Machine-learning estimates for real and hypothetical materials (not calculations).

Crystal	Space group	Case	Functional	Remark	Result
BeIn2SnP4	Pmn21	temperature: 300	ML-r²SCAN+rVV10	-	mean lattice thermal conductivity with one isotope of each element at 300 K by the Boltzmann equation in r2SCAN 26 W/(m K)
Dy2CoGe2	C2/m	-	ML-r2SCAN	4f levels left out	estimated band gap 0.0 eV
Sc40LuB3P20S16	C2/m, No. 12	-	ML-r2SCAN	-	bulk modulus 104 GPa
KMgSnP19	Pnma	-	ML-r2SCAN	-	mean lattice thermal conductivity with one isotope of each element at 300 K by the Boltzmann equation in r2SCAN 1.2 W/(m K)
Ag3PtZr2	P4/mmm, No. 123	-	ML-r2SCAN	-	estimated band gap 0.0 eV
Fe17Hf8Ge7	Fm-3m, No. 225	-	ML-PBEsol + SOC	-	phonon-limited resistivity at 300 K 137 μΩ cm
Sr2InSnN	P21/m	-	ML-r²SCAN+rVV10	-	plasma frequency 0.5 eV
crystalline Ta3HfC4 on amorphous ZrO2 with 7 O/nm² between them	-	-	ML-r2SCAN	a learned potential made the glass; this method failed a lab check	effective work function 3.7 eV
glassy Hf0.59Zr0.41O1.063N0.624	-	-	ML-r2SCAN	a learned potential made the glass	static dielectric constant 26
Pd3BiO6(001)	Cmmm, No. 65	-	ML-PBEsol	-	work function 5.0 eV
Ni2Ta4ThPu2N5	R-3m, No. 166	-	ML-r2SCAN	without LO-TO splitting	top optical phonon 644 cm-1
Rb2SnSiTe4	P21/c	-	ML-HSE06	-	estimated band gap 2.1 eV
Al0.25Ga0.75Sb/AlAs0.25Sb0.75 on In0.375Al0.4375Ga0.1875Sb(001)	-	-	ML-HSE06 + SOC	this method failed a lab check	hole barrier from the first layer into the second 0.4 eV
crystalline NbTiN2/amorphous ZrO2 interface	-	-	ML-r2SCAN	a learned potential made the glass; this method failed a lab check	effective work function 3.7 eV
BL Na2Pt(OH)6	-	-	ML-r²SCAN+rVV10	this method failed a lab check	work of separation 0.62 J/m²
Hg3SeS2	Cc, No. 9	Vac_Hg migration, ion charge: 1, path: the easiest	ML-r²SCAN on a learned potential's paths	-	migration barrier 0.6 eV